Crystal  Symmetry  Method  θ_Debye [K]
HfVN  No. 129  ML-r2SCAN  529